# Machine-learning estimates for real and hypothetical materials (not first-principles results)

Crystal & Space group & Method & ΔEf [eV atom⁻¹] \\
\hline
NbTc2B4 & Immm & ML-r²SCAN & -0.54 \\
Fe7B & C2/m & ML-r2SCAN+rVV10 & -0.03 \\
ZnCd2O3 & Cmcm & ML-HSE06 & -1.14 \\
Zr4Ti5Au2C5 & P-3m1 & ML-r²SCAN & -0.84 \\
Ba3Zn4In2Ge3Ru3 & F-43m & ML-r²SCAN & -0.29 \\
Mg5Sc2Ga10Pb3Se20 & P2_1 & ML-r2SCAN+rVV10 & -0.98 \\
Co8Rh15VO32 & Cm & ML-r2SCAN+U & -1.13 \\
VCrFeBr2O4 & C2/c & ML-r2SCAN+U & -1.84 \\